# Surrogate-model predictions (not simulated directly)

Q: What does ML-r²SCAN give for Sr3Al2In3Pd4Au (space group Cmm2)?
A: The predicted band gap is 0.00 eV.

Task: estimate the ML-r²SCAN result for CrTa5N3 (space group Cm).
Answer: predicted band gap 0.00 eV

Task: estimate the ML-r²SCAN result for NiSnSb (space group P2_13).
Answer: predicted band gap 0.00 eV

Task: estimate the ML-r2SCAN+rVV10 result for Rb2PdBr5I (space group Ibca).
Answer: predicted band gap 0.29 eV

Task: estimate the ML-r²SCAN result for Y3Ga4Si2 (space group C2/m).
Answer: predicted band gap 0.00 eV

Q: What does ML-r²SCAN give for Ba12Cd3InRh4 (space group P-43m)?
A: The predicted band gap is 0.00 eV.

Q: What does ML-r2SCAN+rVV10 give for Rb2GeSbOS3I (space group P-1)?
A: The predicted band gap is 2.73 eV.

Task: estimate the ML-r²SCAN result for Ba2YIn3 (space group C2/m).
Answer: predicted band gap 0.00 eV

Task: estimate the ML-r²SCAN result for TaNb2B6 (space group P6/mmm).
Answer: predicted band gap 0.00 eV

Task: estimate the ML-r²SCAN result for AgBe2GaO4 (space group I-42m).
Answer: predicted band gap 1.79 eV

Task: estimate the ML-r²SCAN result for Ta8Al (space group I4/mmm).
Answer: predicted band gap 0.00 eV

Task: estimate the ML-r2SCAN+rVV10 result for Tl2SrSnSi2Te6 (space group Cc).
Answer: predicted band gap 1.43 eV